{"compound": "amorphous Ta61Hf39 oxide", "method": "ML-r2SCAN+rVV10", "remark": "a learned potential made the glass", "average cation coordination number": 5.97}
{"compound": "amorphous B0.63Hf0.37O1.685", "method": "ML-r2SCAN+rVV10", "remark": "a learned potential made the glass", "average cation coordination number": 4.39}
{"compound": "amorphous Si0.65Ca0.35O1.65", "method": "ML-r2SCAN+rVV10", "remark": "a learned potential made the glass", "average cation coordination number": 4.70}
{"compound": "amorphous Ta47Bi28Al16Nb9 oxide", "method": "ML-r2SCAN+rVV10", "remark": "a learned potential made the glass", "average cation coordination number": 5.49}
{"compound": "amorphous Si66B24Co10 oxide", "method": "ML-r2SCAN+rVV10", "remark": "a learned potential made the glass", "average cation coordination number": 3.76}
{"compound": "amorphous Hf0.75In0.25O1.875", "method": "ML-r2SCAN+rVV10", "remark": "a learned potential made the glass", "average cation coordination number": 6.21}
{"compound": "amorphous Si82Co18 oxynitride with 23% N", "method": "ML-r2SCAN+rVV10", "remark": "a learned potential made the glass", "average cation coordination number": 4.06}
{"compound": "amorphous La0.59Ta0.22Al0.13Hf0.06O1.75", "method": "ML-r2SCAN+rVV10", "remark": "a learned potential made the glass", "average cation coordination number": 6.41}
{"compound": "amorphous Y50K50 oxide", "method": "ML-r2SCAN+rVV10", "remark": "a learned potential made the glass", "average cation coordination number": 5.58}
{"compound": "amorphous Zn55W22Ge16Si7 oxide", "method": "ML-r2SCAN+rVV10", "remark": "a learned potential made the glass", "average cation coordination number": 4.48}
{"compound": "amorphous Hf76Ba15B9 oxide", "method": "ML-r2SCAN+rVV10", "remark": "a learned potential made the glass", "average cation coordination number": 6.29}
{"compound": "amorphous Si74Zr19Y7 oxynitride with 90% N", "method": "ML-r2SCAN+rVV10", "remark": "a learned potential made the glass", "average cation coordination number": 4.49}
{"compound": "amorphous Pb0.77Ge0.16Ti0.07O1.23", "method": "ML-r2SCAN+rVV10", "remark": "a learned potential made the glass", "average cation coordination number": 4.52}
{"compound": "amorphous Si0.31Sn0.3In0.22Zr0.17O1.89", "method": "ML-r2SCAN+rVV10", "remark": "a learned potential made the glass", "average cation coordination number": 5.29}
{"compound": "amorphous Si94Nb6 oxynitride with 33% N", "method": "ML-r2SCAN+rVV10", "remark": "a learned potential made the glass", "average cation coordination number": 4.07}
{"compound": "amorphous LaHfSrOxNy (La:Hf:Sr = 43:41:16, O:N = 85:15)", "method": "ML-r2SCAN+rVV10", "remark": "a learned potential made the glass", "average cation coordination number": 6.09}
{"compound": "amorphous Si0.49Al0.37P0.14O1.885", "method": "ML-r2SCAN+rVV10", "remark": "a learned potential made the glass", "average cation coordination number": 4.07}
{"compound": "amorphous Al0.81P0.15La0.04O1.65", "method": "ML-r2SCAN+rVV10", "remark": "a learned potential made the glass", "average cation coordination number": 4.59}
{"compound": "amorphous Si48Al26Y21Zr5 oxide", "method": "ML-r2SCAN+rVV10", "remark": "a learned potential made the glass", "average cation coordination number": 4.72}
{"compound": "amorphous AlHfSiOxNy (Al:Hf:Si = 55:32:13, O:N = 90:10)", "method": "ML-r2SCAN+rVV10", "remark": "a learned potential made the glass", "average cation coordination number": 4.99}
{"compound": "amorphous Hf0.67Ti0.19La0.14O1.93", "method": "ML-r2SCAN+rVV10", "remark": "a learned potential made the glass", "average cation coordination number": 6.40}
{"compound": "amorphous Ta76Sr24 oxide", "method": "ML-r2SCAN+rVV10", "remark": "a learned potential made the glass", "average cation coordination number": 6.11}
{"compound": "amorphous Al52Nb35Ti13 oxide", "method": "ML-r2SCAN+rVV10", "remark": "a learned potential made the glass", "average cation coordination number": 5.13}
{"compound": "amorphous Zn0.6Ta0.4O1.6", "method": "ML-r2SCAN+rVV10", "remark": "a learned potential made the glass", "average cation coordination number": 4.92}